ML-r2SCAN gives Y6Cu2Ag (Immm) a modulus of rigidity (G) of 22.2 GPa. ML-r2SCAN gives Ti56Zr10B34 metallic glass (at.%) (remark: a learned potential made the glass) an energy of formation from the elements of -0.31 eV/atom. ML-r2SCAN with HSE06 band edges predicts that a K atom occupying a Ba lattice site in B1 Ba3 O3 P1 (P63/mmc, hexagonal) (in the growth that favours it most) (remark: further charges may be stable) has a formation energy ΔEf with the Fermi level at the center of the bandgap of -0.17 eV. ML-r2SCAN+rVV10 predicts that Cd9 S1 Se5 Te3 (Cc, monoclinic) (remark: without LO-TO splitting) has a highest phonon wavenumber at q = 0 (without LO–TO splitting) of 244 cm-1. ML-r2SCAN+rVV10 with HSE06 band edges gives 1L-α-In2Se3 (octahedral In down) contacted by RuO2(110) (remark: this method failed a lab check) an electron injection barrier of 0.10 eV. ML-r2SCAN predicts that the (310) face of Ca1 N5 Zr4 (I4/m, tetragonal) has an Ead of F using r²SCAN of -2.55 eV. ML-r2SCAN+rVV10 with HSE06 band edges gives Co(0001) (P63/mmc)/RbLaO2(0001) (R-3m) (remark: this method failed a lab check) an electron injection barrier of 4.09 eV. ML-r2SCAN+rVV10 gives a-Si0.82Zr0.12Mg0.06O1.51N0.29 (remark: a learned potential made the glass) a Young's modulus of 93 GPa. ML-r2SCAN+rVV10 gives a film of Nb3B4(001) (Immm) on CdS(10-10) (P63mc) (remark: this method failed a lab check) a work of separation of 2.17 J/m2. ML-r2SCAN+rVV10 with HSE06 band edges gives Bi(0001) on ZrO2-ended BaZrO3(001) (cubic perovskite structure) an electron injection barrier of 2.42 eV. ML-r2SCAN gives O6 Sn2 Ti1 (P-4, tetragonal) (temperature: 300) an isotope-pure κph at room temperature, averaged over directions (BTE, r2SCAN) of 12.5 W m⁻¹ K⁻¹. ML-HSE06 gives O5 Sc1 Si1 Y1 (C2/c, monoclinic) an optical dielectric constant of 3.35.